Sr(111) deposited on caesium chloride-structured RuSi(110) by ML-r2SCAN+rVV10 (remark: this method failed a lab check) -> Wad (capped at 2γ_metal) 0.9 J/m^2
Ru(0001) deposited on fluorite-structured ThO2(110) by ML-r2SCAN+rVV10 (remark: this method failed a lab check) -> Wad (capped at 2γ_metal) 1.2 J/m^2
Ni(001) deposited on orthorhombic perovskite-structured CaTiO3(100) by ML-r2SCAN+rVV10 (remark: this method failed a lab check) -> Wad (capped at 2γ_metal) 1.6 J/m^2
Fe(110) on HfGeO4(001) (scheelite structure) by ML-r2SCAN+rVV10 (remark: this method failed a lab check) -> Wad (capped at 2γ_metal) 1.8 J/m^2
Ir(111) on MoN(10−11) (δ-MoN structure) by ML-r2SCAN+rVV10 (remark: this method failed a lab check) -> Wad (capped at 2γ_metal) 4.1 J/m^2
CuAu(101) deposited on anti-rutile-structured Ti2N(111) by ML-r2SCAN+rVV10 (remark: this method failed a lab check) -> Wad (capped at 2γ_metal) 2.7 J/m^2
Ag(111) deposited on B-ended aluminium diboride-structured AlB2(0001) by ML-r2SCAN+rVV10 (remark: this method failed a lab check) -> Wad (capped at 2γ_metal) 2.2 J/m^2
In(101) on KBr(110) (rock salt structure) by ML-r2SCAN+rVV10 (remark: this method failed a lab check) -> Wad (capped at 2γ_metal) 0.30 J/m^2
Hf(0001) deposited on rutile-structured SnO2(100) by ML-r2SCAN+rVV10 (remark: this method failed a lab check) -> Wad (capped at 2γ_metal) 4.1 J/m^2
NiAl(110) on Ti2N(101) (anti-rutile structure) by ML-r2SCAN+rVV10 (remark: this method failed a lab check) -> Wad (capped at 2γ_metal) 2.8 J/m^2
Ni(001) on Mo-ended MoC(0001) (tungsten carbide structure) by ML-r2SCAN+rVV10 (remark: this method failed a lab check) -> Wad (capped at 2γ_metal) 5 J/m^2
Sr(111) deposited on W-ended CuAl2-structured W2B(001) by ML-r2SCAN+rVV10 (remark: this method failed a lab check) -> Wad (capped at 2γ_metal) 0.9 J/m^2
Cr(110) deposited on FeB-structured TiSi(210) by ML-r2SCAN+rVV10 (remark: this method failed a lab check) -> Wad (capped at 2γ_metal) 3.7 J/m^2
Ta(110) on YB-ended YB2(11−21) (aluminium diboride structure) by ML-r2SCAN+rVV10 (remark: this method failed a lab check) -> Wad (capped at 2γ_metal) 3.9 J/m^2
Pt(001) on Al-ended Ti3AlC2(0001) (312 MAX structure) by ML-r2SCAN+rVV10 (remark: this method failed a lab check) -> Wad (capped at 2γ_metal) 5 J/m^2
Ta(110) deposited on scheelite-structured BaWO4(101) by ML-r2SCAN+rVV10 (remark: this method failed a lab check) -> Wad (capped at 2γ_metal) 0.9 J/m^2
CuPd(110) deposited on anti-CdI2-structured Nb2C(01−12) by ML-r2SCAN+rVV10 (remark: this method failed a lab check) -> Wad (capped at 2γ_metal) 3.6 J/m^2
Sn(100) deposited on bismite-structured Bi2O3(010) by ML-r2SCAN+rVV10 (remark: this method failed a lab check) -> Wad (capped at 2γ_metal) 0.5 J/m^2
Os(0001) deposited on rock salt-structured VN(001) by ML-r2SCAN+rVV10 (remark: this method failed a lab check) -> Wad (capped at 2γ_metal) 2.8 J/m^2
Hf(0001) on Zr-ended SrZrO3(101) (orthorhombic perovskite structure) by ML-r2SCAN+rVV10 (remark: this method failed a lab check) -> Wad (capped at 2γ_metal) 2.1 J/m^2
Tl(0001) deposited on antifluorite-structured Li2O(110) by ML-r2SCAN+rVV10 (remark: this method failed a lab check) -> Wad (capped at 2γ_metal) 0.6 J/m^2
Bi(0001) deposited on scheelite-structured CaMoO4(001) by ML-r2SCAN+rVV10 (remark: this method failed a lab check) -> Wad (capped at 2γ_metal) 0.28 J/m^2
Ga(010) deposited on γ-LiAlO2-structured LiAlO2(100) by ML-r2SCAN+rVV10 (remark: this method failed a lab check) -> Wad (capped at 2γ_metal) 0.33 J/m^2
Li(110) deposited on BaO-ended cubic perovskite-structured BaTiO3(001) by ML-r2SCAN+rVV10 (remark: this method failed a lab check) -> Wad (capped at 2γ_metal) 0.7 J/m^2